Crystal & Space group & Case & Functional & Remark & Result \\
\hline
AgH3C6Br3ClO4 & P-1 & - & ML-r2SCAN+rVV10 & - & conduction-band effective mass 3.8 m_0 \\
Zn2OS & I-42d & Al substituting for Zn (Al_Zn), in the growth regime where the defect forms most readily & ML-r2SCAN with HSE06 band edges & further charges may be stable & defect formation enthalpy with the Fermi energy at midgap 0.55 eV \\
RaSnAu4S6 & P1 & - & ML-r2SCAN and r2SCAN+rVV10 & - & static dielectric constant κ 11.5 \\
ScGe3Te6 & P-1 & (110) surface & ML-r2SCAN+rVV10 & - & IP 5.21 eV \\
C16H20Cl2CuN8O6 & P-1 & - & ML-r2SCAN+rVV10 & - & bulk modulus B 16.9 GPa \\
Ni3PdPt3 & R-3 & - & ML-r2SCAN meta-GGA & - & elastic shear modulus 80 GPa \\
Rb3CuF7 & Cmm2 & - & ML-r2SCAN meta-GGA & - & ΔHf -2.26 eV/atom \\
Mg4Au5Ge & P4/mmm & - & ML-r2SCAN meta-GGA & - & elastic shear modulus 22.7 GPa \\